Estimates for ideal, clean interfaces

formula; functional; work of separation [J/m^2]
Fm-3m Cu(110) on P-6m2 MoC(10-11); ML-estimated r²SCAN+rVV10; 3.11